# Machine-learning estimates (not first-principles results)

At the ML-r2SCAN meta-GGA level, Mg₂ZrO₄ in P4₃22, No. 95 shows an effective mass of electrons of 1.5 m_0.